Rough figures, taken from calculations and perturbed at random

compound  system  theory  remark  result
hexagonal GaN  complex of B in place of one Ga atom and a N atom at an interstitial site  approximate HSE06  -  energy of the +2/+1 transition above the valence band top 0.8 eV
baddeleyite-type HfO2  Ba_Hf-Ba_Hf pair  approximate HSE06  Ba_Hf–Ba_Hf(-2) has rearranged away from the named sites  energy of the 0/-2 transition above the valence band top 1.7 eV